Values estimated by a neural network for materials that may not exist (not simulated directly)

ML-r2SCAN meta-GGA predicts that SmPtF7 in P2_1/c, no. 14 has a formation energy of -2.9 eV per atom.

ML-r²SCAN+rVV10 predicts that LiTlTeSe3 in I4/mmm, no. 139 has an ωp of 4.0 eV.

ML-r2SCAN meta-GGA gives a NbIr3/GaN(000-1) stack an energy per unit interface area of 1.9 J m-2.

ML-r²SCAN+rVV10 with HSE06 band edges predicts that the Ag(111)/SnSe(100) (Pnma) interface, coincidence cell 2 (remark: this method failed a lab check) has a Schottky barrier Φn of 0.2 eV.

ML-r²SCAN+U gives Cu3AuO2 in I4_132, no. 214 (300 K) a kL (no isotope scattering) of 1.5 W/m-K.

ML-r²SCAN+rVV10 with HSE06 band edges gives 1L BiOI supported on WSi2(110) (remark: this method failed a lab check) a Schottky barrier Φn of -0.6 eV.

ML-r²SCAN+rVV10 predicts that an ordered In0.5Al0.5PS4(101) slab in P222, no. 16 has an ionization potential of 6.2 eV.

ML-HSE06 hybrid DFT predicts that glassy Ge-Mg-Al-O (cation ratio Ge:Mg:Al = 55:25:20) (remark: a learned potential made the glass) has an estimated electronic gap counting tail states of 4.6 eV.

ML-r2SCAN meta-GGA predicts that Hf5Fe4Pd3RuRh6 in P4/mmm has a formation energy of -0.6 eV per atom.

ML-r²SCAN with HSE06 band edges gives a MoNi4/InGaAs2(110) stack (remark: this method failed a lab check) a Schottky barrier Φn of -0.1 eV.

ML-r²SCAN, quasi-harmonic to first order gives Sr2IrP in Cmmm a mean linear thermal expansion coefficient at 300 K from r2SCAN of 12 ppm/°C.

ML-r2SCAN meta-GGA gives Na2GaAlTe4 in I-4 an electron effective mass of 0.5 m0.

ML-r2SCAN meta-GGA gives MgNb2Si2Pt9 in P2/m, no. 10 a compression modulus of 223 GPa.

ML-r2SCAN meta-GGA gives Ca2AgGa6 in C2/m a modulus of rigidity of 29 GPa.

ML-r2SCAN meta-GGA predicts that Ca4AlSi in I422, no. 97 has an ωp of 2.6 eV.

ML-r²SCAN+rVV10 with HSE06 band edges gives oxygen substituting for phosphorus in Sr3P4 in Fdd2, no. 43 (remark: further charges may be stable) a trap level Et − Ev (0/-) of 0.8 eV.